Properties predicted by machine learning for known or invented materials (not simulated directly):

With ML-r2SCAN with hybrid band edges, we obtain for Sn<sub>2</sub>Tm<sub>2</sub>O<sub>7</sub>/monolayer WSe<sub>2</sub> (remark: a learned potential made the glass; this method failed a lab check; 4f levels left out) an electron barrier of -0.18 eV.
Calculations on Hf<sub>x</sub>Si<sub>1−x</sub>O<sub>2</sub> (x = 0.8)/GaN with ML-r2SCAN with hybrid band edges (remark: a learned potential made the glass; this method failed a lab check) yield an electron barrier of 2.31 eV.
With ML-r2SCAN with hybrid band edges, we obtain for Si<sub>0.6</sub>B<sub>0.4</sub>O<sub>1.8</sub>/Si (remark: a learned potential made the glass; this method failed a lab check) an electron barrier of 3.45 eV.
With ML-r2SCAN with hybrid band edges, we obtain for Ga<sub>0.6</sub>Y<sub>0.4</sub>O<sub>0.91</sub>N<sub>0.39</sub>/4H-SiC (remark: a learned potential made the glass; this method failed a lab check) an electron barrier of -0.60 eV.
Calculations on Er<sub>0.8</sub>Si<sub>0.2</sub>O<sub>1.16</sub>N<sub>0.29</sub>/GaAs with ML-r2SCAN with hybrid band edges (remark: a learned potential made the glass; this method failed a lab check; 4f levels left out) yield an electron barrier of 1.89 eV.
With ML-r2SCAN with hybrid band edges, we obtain for Nd<sub>0.7</sub>Al<sub>0.3</sub>O<sub>1.5</sub>/monolayer MoS<sub>2</sub> (remark: a learned potential made the glass; this method failed a lab check; 4f levels left out) an electron barrier of 3.49 eV.
Calculations on Al<sub>0.9</sub>Ti<sub>0.1</sub>O<sub>1.55</sub>/monolayer MoTe<sub>2</sub> with ML-r2SCAN with hybrid band edges (remark: a learned potential made the glass; this method failed a lab check) yield an electron barrier of 1.20 eV.
With ML-r2SCAN with hybrid band edges, we obtain for Ba<sub>0.7</sub>Y<sub>0.3</sub>O<sub>1.5</sub>/4H-SiC (remark: a learned potential made the glass; this method failed a lab check) an electron barrier of -0.26 eV.
Calculations on Hf<sub>x</sub>Si<sub>1−x</sub>O<sub>2</sub> (x = 0.9)/GaN with ML-r2SCAN with hybrid band edges (remark: a learned potential made the glass; this method failed a lab check) yield an electron barrier of 2.10 eV.
With ML-r2SCAN with hybrid band edges, we obtain for amorphous Be1O1.29Ti0.14 on 4H-SiC (remark: a learned potential made the glass; this method failed a lab check) an electron barrier of 0.76 eV.
Calculations on La<sub>0.9</sub>Nb<sub>0.1</sub>O<sub>1.6</sub>/GaN with ML-r2SCAN with hybrid band edges (remark: a learned potential made the glass; this method failed a lab check) yield an electron barrier of 1.77 eV.
Calculations on Si<sub>0.6</sub>Sr<sub>0.4</sub>O<sub>1.6</sub>/monolayer MoS<sub>2</sub> with ML-r2SCAN with hybrid band edges (remark: a learned potential made the glass; this method failed a lab check) yield an electron barrier of 3.33 eV.
With ML-r2SCAN with hybrid band edges, we obtain for P<sub>0.5</sub>Zr<sub>0.5</sub>O<sub>1.37</sub>N<sub>0.59</sub>/Ge (remark: a learned potential made the glass; this method failed a lab check) an electron barrier of 2.41 eV.
Calculations on Ga<sub>0.5</sub>Y<sub>0.5</sub>O<sub>1.29</sub>N<sub>0.14</sub>/GaN with ML-r2SCAN with hybrid band edges (remark: a learned potential made the glass; this method failed a lab check) yield an electron barrier of 0.96 eV.
With ML-r2SCAN with hybrid band edges, we obtain for P<sub>0.8</sub>Y<sub>0.2</sub>O<sub>2.3</sub>/GaAs (remark: a learned potential made the glass; this method failed a lab check) an electron barrier of 4.11 eV.
With ML-r2SCAN with hybrid band edges, we obtain for Zr<sub>0.8</sub>Sc<sub>0.2</sub>O<sub>1.9</sub>/monolayer MoSe<sub>2</sub> (remark: a learned potential made the glass; this method failed a lab check) an electron barrier of 1.63 eV.
With ML-r2SCAN with hybrid band edges, we obtain for Ga<sub>0.6</sub>Ti<sub>0.4</sub>O<sub>1.7</sub>/4H-SiC (remark: a learned potential made the glass; this method failed a lab check) an electron barrier of 0.00 eV.
With ML-r2SCAN with hybrid band edges, we obtain for La<sub>0.9</sub>Dy<sub>0.1</sub>O<sub>1.5</sub>/GaN (remark: a learned potential made the glass; this method failed a lab check; 4f levels left out) an electron barrier of 1.65 eV.
Calculations on Ta<sub>0.7</sub>Ba<sub>0.3</sub>O<sub>1.25</sub>N<sub>0.53</sub>/monolayer MoS<sub>2</sub> with ML-r2SCAN with hybrid band edges (remark: a learned potential made the glass; this method failed a lab check) yield an electron barrier of 1.95 eV.
Calculations on Ga<sub>0.7</sub>In<sub>0.3</sub>O<sub>1.09</sub>N<sub>0.27</sub>/monolayer WS<sub>2</sub> with ML-r2SCAN with hybrid band edges (remark: a learned potential made the glass; this method failed a lab check) yield an electron barrier of -0.72 eV.
Calculations on MgSiO<sub>3</sub>/InGaSb<sub>2</sub> with ML-r2SCAN with hybrid band edges (remark: a learned potential made the glass; this method failed a lab check) yield an electron barrier of 3.71 eV.
Calculations on Ti<sub>0.7</sub>La<sub>0.3</sub>O<sub>1.85</sub>/monolayer MoSe<sub>2</sub> with ML-r2SCAN with hybrid band edges (remark: a learned potential made the glass; this method failed a lab check) yield an electron barrier of 1.20 eV.
Calculations on Ga<sub>0.7</sub>Hf<sub>0.3</sub>O<sub>1.65</sub>/Si with ML-r2SCAN with hybrid band edges (remark: a learned potential made the glass; this method failed a lab check) yield an electron barrier of 0.15 eV.
With ML-r2SCAN with hybrid band edges, we obtain for amorphous Ga0.6Ti0.4O1.46N0.16 on 4H-SiC (remark: a learned potential made the glass; this method failed a lab check) an electron barrier of -0.13 eV.